Estimated by a model fitted to DFT

Tl(0001) on top of YB2(10−11); ML-r²SCAN+rVV10 (remark: this method has passed no lab check, and failed one on pairs that react); work of separation: 1.5 J m⁻²
LaGaO3(100) with a ZrTe3(10-1) overlayer; ML-r²SCAN+rVV10 (remark: this method failed a lab check: work of separation); work of separation: 1 J m⁻²
R-3m NaScO2(0001) on P-1 CaGe2O5(10-1); ML-r²SCAN+rVV10; work of separation: 0.7 J m⁻²
Tc(0001) with a Pt3Ge(211) overlayer; ML-r²SCAN+rVV10; work of separation: 4.4 J m⁻²
Pm-3m Ni3Si(111) on Ibam V6Si5(110); ML-r²SCAN+rVV10; work of separation: 4.3 J m⁻²
Ba2NF(10-14) with a Hf(0001) overlayer; ML-r²SCAN+rVV10 (remark: this method failed a lab check: work of separation); work of separation: 1.7 J m⁻²
Y2BiO2(103) with a TiSi2(111) [Fddd] overlayer; ML-r²SCAN+rVV10; work of separation: 1.1 J m⁻²
SiC2N4(100) with a PtSn2(110) overlayer; ML-r²SCAN+rVV10 (remark: this method failed a lab check: work of separation); work of separation: 0.6 J m⁻²
TiS3(10-1) with a CaZrO3(001) overlayer; ML-r²SCAN+rVV10; work of separation: 0.8 J m⁻²
LaPb3(110) with a TiH2(101) overlayer; ML-r²SCAN+rVV10; work of separation: 1.2 J m⁻²
R-3m Th3N4(01-15) on Fm-3m YN(100); ML-r²SCAN+rVV10; work of separation: 0.8 J m⁻²
NdCd(111) with a Zr(0001) overlayer; ML-r²SCAN+rVV10; work of separation: 2.7 J m⁻²
Pm-3m YAg(100) on P2/c InNbO4(110); ML-r²SCAN+rVV10 (remark: this method failed a lab check: work of separation); work of separation: 3.3 J m⁻²
Sn(110) with a CoAl(111) overlayer; ML-r²SCAN+rVV10; work of separation: 3.5 J m⁻²
VP(10-10) with an YAg(111) overlayer; ML-r²SCAN+rVV10; work of separation: 2.6 J m⁻²
LiPb(01-12) with a HoRh(100) overlayer; ML-r²SCAN+rVV10; work of separation: 2.3 J m⁻²